| crystal | symmetry | system | method | remark | result |
|---|---|---|---|---|---|
| Nb2O12Ti3Zn2 | P21/c, no. 14 | - | ML-HSE06 | - | static relative permittivity 36.7 |
| tetragonal TaNi2(001)/hexagonal NbN(10-10) stack | - | - | ML-r2SCAN+rVV10 | this method failed a lab check | separation work 3.55 J m-2 |
| NiTe2 contact to 1L Sb2Te3 | - | - | ML-r2SCAN+rVV10 | - | W_ad (unrelaxed) 0.31 J m-2 |
| C15H14N4O | P21, no. 4 | neutral missing carbon atom, C-rich growth conditions | ML-r²SCAN | - | defect formation energy 0.20 eV |
| Mo3O12Sb2 | Pbcn, no. 60 | - | ML-r²SCAN | - | shear modulus G 13.0 GPa |
| BeS2Zn | I-42d, no. 122 | temperature: 300 K | ML-r²SCAN | - | lattice thermal conductivity without isotope scattering 21.9 W/m-K |
| amorphous Si66Mg22Ti12 oxynitride with 31% N | - | - | an ML model of a learned potential | - | volumetric mass density 2.77 g/cm3 |
| Co2LaSi4Y | Pm, no. 6 | (1 0 -1) slab | ML-RPBE | - | RPBE-calculated adsorption energy E_ads for CO -1.74 eV |
| DyFe4Te4 | Cmmm, no. 65 | - | ML-r2SCAN+rVV10 | - | formation enthalpy -0.34 eV atom⁻¹ |
| Hf-Sb-Te-Se glass (27 at.% Sb, 18 at.% Te and 15 at.% Se, balance Hf) | - | - | ML-r2SCAN+rVV10 | a learned potential made the glass | per-atom formation energy -0.60 eV atom⁻¹ |
| W4Tc | I4/m | (001) surface | ML-r²SCAN | - | surface energy γ 3.51 J m-2 |
| ordered IrIn0.5Ga0.5 | Fm-3m, no. 225 | (1 1 0) slab | ML-RPBE | - | energy of sulfur adsorption with the revised Perdew–Burke–Ernzerhof (RPBE) functional -1.25 eV |
| amorphous Au77P23 | - | - | ML-r²SCAN | a learned potential made the glass | per-atom formation energy 0.00 eV atom⁻¹ |
| Hf4Ni9Sc2V15 | Cm, no. 8 | - | ML-r²SCAN | - | formation enthalpy -0.18 eV atom⁻¹ |
| Al4C3 | R-3m, no. 166 | (01-12) slab | an ML model of the study of adsorption in HSE06 (starting from r2SCAN's structures) | - | adsorption energy E_ads of COOH calculated with the HSE06 hybrid functional -1.64 eV |
| Au3IO4 | P2, no. 3 | - | ML-HSE06 | - | formation enthalpy 0.00 eV atom⁻¹ |